Approximate values from a learned model for real and hypothetical materials (not first-principles results)

Crystal	Space group	Functional	Result
Tl(0001) on a CaO(110) substrate	-	ML-r2SCAN+rVV10 with HSE06 band edges	electron injection barrier 2.03 eV
Li₇O₂F₃ (114)	I4/mmm	ML-r2SCAN+rVV10	ionization energy 4.41 eV
RbScHf₃N₅ (112̄0)	R3m	ML-DFT (r2SCAN)	E_surf 1.50 J/m^2
Ca₃YGe₂	Immm	ML-DFT (r2SCAN)	bulk elastic modulus 43.9 GPa